The following values are all machine-learning estimates of the named functional's results, rather than calculations or measurements. Some random noise has been added.

The association energy (energy released on pairing, with all species neutral) obtained with ML-estimated HSE06 for an extra Pd atom between lattice sites in the first coordination shell of the P monovacancy in GaP is 3.21 eV.
ML-estimated HSE06 | anatase TiO2 containing an extra Pd atom between lattice sites and an interstitial Ti atom as nearest neighbours | binding energy (neutral pair relative to its separate neutral parts, positive if bound) | 0.2 eV
The ML-estimated HSE06 value of the binding energy (cost of moving the two defects far apart, all species neutral) for the W monovacancy and the Cu adatom in adjacent positions in the monolayer WSe2 lattice is 3.3 eV.
With the ML-estimated HSE06 functional, the association energy (energy released on pairing, with all species neutral) for a complex of Cd on the Zn sublattice and vanadium substituting for Zn at nearest-neighbour separation in wurtzite ZnO works out to about 0.9 eV.
For Zr on the Ti sublattice next to one Se atom in place of a host O atom in TiO2 (I41/amd), the defect-pair binding energy (all species neutral, positive for attraction) expected from ML-estimated HSE06 is 0.5 eV.
ML-estimated HSE06 | Al2O3 (R-3c) containing an interstitial Cu atom and substitutional S on the O site as nearest neighbours | pair dissociation energy (energy needed to split the neutral pair into isolated neutral defects) | about 0.28 eV
Checked the ML-estimated HSE06 pairing energy (isolated neutral defects minus neutral pair, positive if bound) for an extra Nb atom on the monolayer paired with the C adatom at nearest-neighbour distance in monolayer WSe2 and got 4.2 eV.
The short answer is that the ML-estimated HSE06 neutral-state binding energy for the Zn monovacancy next to the Mn_Zn substitutional defect in zinc-blende ZnTe is 2.27 eV.
The ML-estimated HSE06 data give the pair binding energy (neutral charge states, negative if unbound) for a pair of adjacent defects in BN (P63/mmc) comprising Mn at an interstitial site and a vacant N site as about 3.8 eV.
